YMg3Pt2 (Immm) | ML-r²SCAN | worst-axis resistivity scaling figure of merit ρ0 × λ: 25.1 ×10⁻¹⁶ Ω m²
AgCuInGaTe4 (I-4), H(i), Δμ at the growth limit of lowest defect ΔHf | ML-r2SCAN+rVV10 with HSE06 band edges (remark: further charges may be stable) | E_f(q = 0, EF = E_VBM): 2.13 eV